Estimated by a model fitted to DFT

According to ML-estimated r²SCAN+rVV10, P63/mmc SrIn2P2(0001) on Fm-3m Cs2PtCl6(111) has a work of separation of 0.7 J/m².
At the ML-estimated r²SCAN+rVV10 level, a film of Ta$_3$Al$_2$C (110) [P4$_1$32] on Ni (110) [Fm$\bar{3}$m] shows a work of separation of 4.47 J/m².
At the ML-estimated r²SCAN+rVV10 level, a film of W (100) [Im$\bar{3}$m] on KLaS$_2$ (10$\bar{1}$4) [R$\bar{3}$m] (remark: this method failed a lab check: work of separation) shows a work of separation of 1.48 J/m².
At the ML-estimated r²SCAN+rVV10 level, Fm-3m Al(100) on Pca21 CoAsS(010) (remark: this method failed a lab check: work of separation) shows a work of separation of 1.56 J/m².
According to ML-estimated r²SCAN+rVV10, a film of SmRh (110) [Pm$\bar{3}$m] on VB (010) [Cmcm] has a work of separation of 3.95 J/m².
According to ML-estimated r²SCAN+rVV10, P63/mmc InGaO3(10-12) on I41/a BaAu2O4(100) has a work of separation of 1.63 J/m².
According to ML-estimated r²SCAN+rVV10, P-3m1 Ta2C(0001) on Fdd2 Y3Ge5(001) has a work of separation of 3.59 J/m².
According to ML-estimated r²SCAN+rVV10, Cmc21 MoP2(111) on R-3m MoB2(10-14) has a work of separation of 2.75 J/m².
According to ML-estimated r²SCAN+rVV10, a film of YP (100) [Fm$\bar{3}$m] on Al$_2$O$_3$ (0001) [R$\bar{3}$c] (remark: this method failed a lab check: work of separation) has a work of separation of 1.43 J/m².
At the ML-estimated r²SCAN+rVV10 level, C2/m NbAs2(20-1) on I4/mmm Li2CN2(100) (remark: this method failed a lab check: work of separation) shows a work of separation of 0.5 J/m².
According to ML-estimated r²SCAN+rVV10, a film of NbRu (101) [P4/mmm] on Re (10$\bar{1}$1) [P6$_3$/mmc] has a work of separation of 5.93 J/m².
At the ML-estimated r²SCAN+rVV10 level, a film of ZnGa$_2$Se$_4$ (100) [I$\bar{4}$] on Cu$_2$WS$_4$ (001) [I$\bar{4}$2m] shows a work of separation of 0.19 J/m².
According to ML-estimated r²SCAN+rVV10, a film of Zr (0001) on OsB$_2$ (110) (remark: this method has passed no lab check, and failed one on pairs that react) has a work of separation of 5.07 J/m².
At the ML-estimated r²SCAN+rVV10 level, a film of LaZn (110) [Pm$\bar{3}$m] on Mg$_2$Sn (111) [Fm$\bar{3}$m] (remark: this method failed a lab check: work of separation) shows a work of separation of 1.34 J/m².
According to ML-estimated r²SCAN+rVV10, a film of Pb (001) on TaN-terminated Ta$_2$N (10$\bar{1}$1) (remark: this method has passed no lab check, and failed one on pairs that react) has a work of separation of 1.53 J/m².
According to ML-estimated r²SCAN+rVV10, a film of In (101) on Sc$_2$Si$_2$O$_7$ (110) (remark: this method failed a lab check: a work of adhesion's change between two substrates) has a work of separation of 0.42 J/m².
According to ML-estimated r²SCAN+rVV10, a film of TbMg (111) [Pm$\bar{3}$m] on MoSi$_2$ (001) [I4/mmm] has a work of separation of 2.95 J/m².
At the ML-estimated r²SCAN+rVV10 level, a film of ThN (100) [Fm$\bar{3}$m] on SrHg (100) [Pm$\bar{3}$m] shows a work of separation of 1.52 J/m².
At the ML-estimated r²SCAN+rVV10 level, a film of HfSe$_3$ (101) [P2$_1$/m] on SrMnO$_3$ (100) [Pm$\bar{3}$m] shows a work of separation of 0.76 J/m².
At the ML-estimated r²SCAN+rVV10 level, Au(001) on La-ended La2SiO5(010) (X1 oxyorthosilicate structure) (remark: this method failed a lab check: a work of adhesion's change between two substrates) shows a work of separation of 0.82 J/m².
At the ML-estimated r²SCAN+rVV10 level, a film of MoN (11$\bar{2}$0) [P6$_3$mc] on BaAg$_5$ (0001) [P6/mmm] shows a work of separation of 2.4 J/m².
At the ML-estimated r²SCAN+rVV10 level, a film of Pd (111) on V-terminated V$_2$AlC (0001) (remark: this method has passed no lab check, and failed one on pairs that react) shows a work of separation of 5.37 J/m².
According to ML-estimated r²SCAN+rVV10, a film of PdGa (110) [P2$_1$3] on Ta (110) [Im$\bar{3}$m] has a work of separation of 3.81 J/m².
According to ML-estimated r²SCAN+rVV10, a film of SmRh (110) [Pm$\bar{3}$m] on LaS (100) [Fm$\bar{3}$m] has a work of separation of 1.51 J/m².